Surrogate-model predictions

When Pd(001) on VSi2(11−21) (C40 structure) is calculated with ML-r²SCAN+rVV10 (remark: this method has passed no lab check, and failed one on pairs that react), the reversible work per unit area to separate the interface into two free surfaces is 4.34 J/m².
We ran ML-r²SCAN+rVV10 on V(110) on AlN(11−20) (remark: this method failed its lab check) and found that its reversible work per unit area to separate the interface into two free surfaces is 2.96 J/m².